Surrogate-model predictions for real and hypothetical materials

| crystal | space group | functional | average speed of sound [km s⁻¹] |
|---|---|---|---|
| CaRu4 | I4/m, #87 | ML-r²SCAN | 2.9 |
| Ti4Mn2Bi3 | Amm2 | ML-r²SCAN | 2.3 |
| Zr4MgAu3 | Fm-3m, #225 | ML-r²SCAN | 2.0 |
| Ca8Pr2Si5Ge5 | R3, #146 | ML-r²SCAN | 3.5 |
| Ra6RuO | P-31m | ML-r2SCAN+rVV10 | 1.2 |
| Mn5(TeO3)6Cl2 | P1, #1 | ML-r2SCAN+U+rVV10 | 2.3 |
| Pb2Mn5O12 | P2/c, #13 | ML-r2SCAN+U | 3.0 |
| Sr2LaZn | P4mm, #99 | ML-r²SCAN | 2.1 |
| Sc3Pd2Se3O12F7 | C2/m, #12 | ML-r²SCAN | 3.1 |
| hafnium germanate | P212121, #19 | ML-r²SCAN | 3.9 |
| CuInSr4 | C2/m | ML-r²SCAN | 1.9 |
| Y3Mg2RuIr2Zn | Amm2 | ML-r²SCAN | 2.5 |
| HgC2NH2Br2 | P-1 | ML-r2SCAN+rVV10 | 1.2 |
| NiPt6Ge | Fmmm | ML-r²SCAN | 2.0 |
| HfMnAsO4 | I422 | ML-r²SCAN | 3.1 |
| Ba3Pd2Cu9 | P-6m2, #187 | ML-r²SCAN | 2.0 |